MgH2F4 (Fddd); ML-r²SCAN; splitting of the top two valence bands 0.005 eV